YHgGeRh (Pm-3m) | ML-r²SCAN | resistivity ρ at 300 K: 49 μΩ cm
Ba2Ca3Al3Zn2 (P4/mmm) | ML-r²SCAN | resistivity ρ at 300 K: 53 μΩ cm
Ti6FeSi3Mo2C8 (Pma2) | ML-r²SCAN | resistivity ρ at 300 K: 43.7 μΩ cm
Zr2BeHfCu (P4_122) | ML-r²SCAN | resistivity ρ at 300 K: 106 μΩ cm
Nb2Ni3Sn (P6_3/mmc) | ML-PBEsol | resistivity ρ at 300 K: 76 μΩ cm
La2AlIn5O5 (P21/c) | ML-r²SCAN | resistivity ρ at 300 K: 38.9 μΩ cm
Ca3Rh (C2/m) | ML-r²SCAN | resistivity ρ at 300 K: 18.3 μΩ cm
Ca2Mg3Sc8Zn12 (Ccce) | ML-PBEsol with spin–orbit coupling | resistivity ρ at 300 K: 50 μΩ cm
Sr2Ta12TiMn10Fe5 (Pm) | ML-PBEsol | resistivity ρ at 300 K: 95 μΩ cm
Ni4GeV3 (Pm) | ML-PBEsol | resistivity ρ at 300 K: 110 μΩ cm
ScCo2Sb (Fm-3m) | ML-PBEsol with spin–orbit coupling | resistivity ρ at 300 K: 28.1 μΩ cm
HfTi3C4 (Pm-3m) | ML-r²SCAN | resistivity ρ at 300 K: 14.2 μΩ cm
BaMnSiPd3Ru (P-6) | ML-r²SCAN | resistivity ρ at 300 K: 44.6 μΩ cm
LaRh3C (Pm-3m) | ML-r²SCAN | resistivity ρ at 300 K: 23.4 μΩ cm
Sr20Ga5Pd2Au3 (P21/m) | ML-r²SCAN | resistivity ρ at 300 K: 153 μΩ cm
YNi2 (Imma) | ML-r²SCAN | resistivity ρ at 300 K: 25.9 μΩ cm
Zr5Cu2Ag3Ge5 (Imm2) | ML-r²SCAN | resistivity ρ at 300 K: 71 μΩ cm
YPbO6 (Cmmm) | ML-PBEsol with spin–orbit coupling | resistivity ρ at 300 K: 70 μΩ cm
HfMo2Mn9 (R-3m) | ML-r²SCAN | resistivity ρ at 300 K: 147 μΩ cm
MgRu4Sn6 (I-42m) | ML-r²SCAN | resistivity ρ at 300 K: 186 μΩ cm
La3Y3Ga5Sn5 (P1) | ML-r²SCAN | resistivity ρ at 300 K: 71 μΩ cm
Ta4Nb2C5 (C2/m) | ML-r²SCAN | resistivity ρ at 300 K: 32.4 μΩ cm
TiAl4Cr (Cmm2) | ML-r²SCAN | resistivity ρ at 300 K: 38.9 μΩ cm
ZrAuSn2 (P4/nmm) | ML-PBEsol with spin–orbit coupling | resistivity ρ at 300 K: 33.3 μΩ cm